Machine-learning estimates, not calculations

[surrogate r2SCAN+rVV10] orthorhombic PtGe2 (110) with a L12 ThRh3 (110) overlayer: interface separation energy = 3.96 J/m^2
[surrogate r2SCAN+rVV10] orthorhombic InS (010) with a rhombohedral HgIn (01-12) overlayer (remark: this method failed a lab check: work of separation): interface separation energy = 0.68 J/m^2
[surrogate r2SCAN+rVV10] orthorhombic InS (010) with a hexagonal ZrB2 (10-11) overlayer (remark: this method failed a lab check: work of separation): interface separation energy = 2.25 J/m^2
[surrogate r2SCAN+rVV10] rock-salt CdO (100) with a tetragonal MoO2 (100) overlayer (remark: this method failed a lab check: work of separation): interface separation energy = 0.58 J/m^2
[surrogate r2SCAN+rVV10] tetragonal HfO2 (001) with a monoclinic Lu2WO6 (101) overlayer: interface separation energy = 1.9 J/m^2
[surrogate r2SCAN+rVV10] rhombohedral NiS (02-21) with a bcc Nb (110) overlayer: interface separation energy = 4.08 J/m^2
[surrogate r2SCAN+rVV10] Sr (111) on C-terminated Ti3AlC (111) (remark: this method has passed no lab check, and failed one on pairs that react): work of interfacial separation per unit area = 2.16 J/m^2
[surrogate r2SCAN+rVV10] monoclinic ScTaO4 (010) with a monoclinic HfZrO4 (001) [ferroelectric hafnia (100)] overlayer: interface separation energy = 2.56 J/m^2
[surrogate r2SCAN+rVV10] hexagonal Si3N4 (10-10) with a cubic LaMg (111) overlayer (remark: this method failed a lab check: work of separation): interface separation energy = 2.87 J/m^2
[surrogate r2SCAN+rVV10] Ce(111) on Ti-ended PbTiO3(100) (tetragonal perovskite structure) (remark: this method failed a lab check: a work of adhesion's change between two substrates): work of interfacial separation per unit area = 2.44 J/m^2
[surrogate r2SCAN+rVV10] rhombohedral CsGeI3 (11-20) with a β-SiB3 (010) overlayer: interface separation energy = 1.42 J/m^2
[surrogate r2SCAN+rVV10] cubic GaP (100) with an orthorhombic TiSi (110) overlayer (remark: this method failed a lab check: work of separation): interface separation energy = 2.02 J/m^2